Compound; Space group; Functional; Reflectance below the gap
orthorhombic MnLaO₂; Pmmn; ML-HSE06; 0.172
tetragonal Mn₂Mg₂OSe₂F₂; I4/mmm; ML-r²SCAN and HSE06; 0.137
Ca7Ti(AlO3)6; R-3; ML-r²SCAN; 0.077
orthorhombic Ti₂SmO₅; Pbam; ML-HSE06; 0.143
triclinic Ni₂O₂·H₂O; P1̄; ML-HSE06; 0.099
monoclinic RuMgLaSrO₆; Pc; ML-HSE06; 0.140
hexagonal MnRb₆Se₄; P6₃mc; ML-r²SCAN+rVV10 and HSE06; 0.093
orthorhombic BiSmO₃; Pnma; ML-HSE06; 0.141
monoclinic CuCr₄Ca₂AsO₁₁; P2₁/m; ML-r²SCAN+U and PBEsol+U; 0.160
cubic NiZrGe; F4̄3m; ML-HSE06; 0.381
monoclinic Ba₃I₂VO₉; P2₁/m; ML-r²SCAN+U and HSE06; 0.112
Ba5Sb2O10; Cmc21; ML-HSE06; 0.093